KSbAl2O6 (R3) | ML-r²SCAN+rVV10 | predicted energy band gap: 4.16 eV
La2Zr9RhSe4 (R3m, #160) | ML-r²SCAN | predicted energy band gap: 0.00 eV